formula; symmetry; case; theory; remark; result
CaK₂Te₄Th; P2/m; -; ML-r2SCAN+rVV10; -; ΔEf -1.57 eV per atom
(0001) Mn₃Pd₂Pt surface; P3̄m1; -; ML-r²SCAN; -; E_surf 1.70 J/m2
Y4NBrCl4; C2/m; -; ML-r²SCAN; -; predicted bandgap 0.00 eV
MgSe₄Zn₃; P4̄3m; In dopant on a Zn site; ML-r2SCAN with HSE06 band edges; further charges may be stable; acceptor level (−/0) above Ev 2.66 eV
(001) AlSb₃Sr₃ surface; Cmce; -; ML-r²SCAN; -; ionisation energy 3.74 eV
In0.1875Al0.5Ga0.3125P/Si0.125Ge0.875 on Ge(001); -; -; ML-HSE06 + SOC; this method failed a lab check; valence band discontinuity ΔEv (positive if higher in In₀.₁₈₇₅Al₀.₅Ga₀.₃₁₂₅P) -1.11 eV
Ga₂O₇RaSb₂; R32; -; ML-HSE06; -; predicted bandgap 4.44 eV
Fe₄MnTi; F4̄3m; -; ML-r²SCAN; -; compression modulus 145 GPa
IO₆SrTl; P312; neutral O vacancy, μ_O at the O-rich limit; ML-r2SCAN+U; -; energy of formation 1.73 eV
(114) O₄Ra₂Sn surface; I4/mmm; from the bulk band edges; ML-HSE06; -; ionisation energy 5.04 eV
AlBiNa₂Te₄; I4̄; -; ML-r2SCAN+rVV10; without LO-TO splitting; maximum zone-center phonon frequency (no LO-TO splitting) 299 cm⁻¹
PbZrO3/La0.5Bi0.5AlO3 on KNbO3(001); -; -; an ML model of a dielectric-dependent hybrid + SOC; this method failed a lab check; valence band discontinuity ΔEv (positive if higher in PbZrO₃) 0.66 eV
As₆Hf₄O₂₄Zn; R3̄; -; ML-r²SCAN; -; total (electronic + ionic) dielectric constant 9.8
Fm-3m VN(100) on F-43m AlSb(100), fit 2; -; -; ML-r2SCAN+rVV10 with HSE06 band edges; this method failed a lab check; electron injection barrier 1.23 eV
crystalline ScTiN2 on amorphous SiO2; -; -; ML-r²SCAN; "a learned potential made the glass; this method failed a lab check"; metal gate effective work function 3.43 eV
FeGaO3; P63/mmc; (10-10) surface; ML-r²SCAN; -; ionisation energy 5.75 eV
Al2O2Se; P63/mmc; Se vacancy; ML-HSE06; further charges may be stable; donor level (0/+) above Ev 2.07 eV
single-layer phosphorene contacted by Pd(100); -; -; ML-r2SCAN+rVV10 with HSE06 band edges; this method failed a lab check; electron injection barrier 0.48 eV
(011̄1) lanthanum oxyselenide surface; P3̄m1; -; ML-r2SCAN+rVV10; -; ionisation energy 4.73 eV
a-Ge₂₈Te₂₇S₂₃Sb₂₂; -; -; ML-r2SCAN+rVV10; a learned potential made the glass; formation energy E_f -0.03 eV per atom
FeRhO3; R-3; -; ML-r2SCAN+U; -; average linear thermal expansivity at T = 300 K 6.3 10⁻⁶/K
Ba-doped W at 500 K; -; -; ML-r²SCAN; -; free energy of grain boundary segregation -3.08 eV
GaHfNb; I4/mmm; -; ML-r2SCAN+rVV10; -; predicted bandgap 0.00 eV
Nb₃Ir/Al₂O₃; -; -; ML-r²SCAN; "a learned potential made the glass; this method failed a lab check"; metal gate effective work function 3.94 eV